Values estimated by a neural network for possibly hypothetical materials:

When W3Mo2O15 in C2/c is calculated with ML-r2SCAN+U, the valence-band hole effective mass is 4.2 m0.
When Rh3PdZn4 in I4/mmm is calculated with ML-r2SCAN, the shear modulus G is 78 GPa.
When the KNbO₃–Sr₀.₅Pb₀.₅Sn₀.₇₅Ge₀.₂₅O₃ heterointerface on a (001) K₀.₅Na₀.₅Ta₀.₇₅Nb₀.₂₅O₃ substrate is calculated with an ML model of a dielectric-dependent hybrid+SOC (remark: this method failed a lab check), the conduction-band edge of Sr₀.₅Pb₀.₅Sn₀.₇₅Ge₀.₂₅O₃ above that of KNbO₃ is 0.66 eV.
We ran ML-r2SCAN on the (01-14) surface of Ba2Ac3Al11Ga2Cu6 in P-3m1 and found that its workfunction is 3.43 eV.